Machine-learning estimates, not calculations

With estimated r2SCAN meta-GGA, we obtain for interstitial vanadium diffusion in aluminum arsenide in F-43m (zinc-blende, doubly positive) a migration barrier of 1.68 eV.